# Surrogate-model predictions for materials that may not exist

HfAl3 on InP(001) was studied in ML-r2SCAN with HSE06 band edges (remark: this method failed a lab check), where its Schottky barrier Φ_n equals 0.24 eV. Within ML-r2SCAN with HSE06 band edges, PdGa on AlGaAs2(110) (remark: this method failed a lab check) is found to have a Schottky barrier Φ_n of 1.03 eV.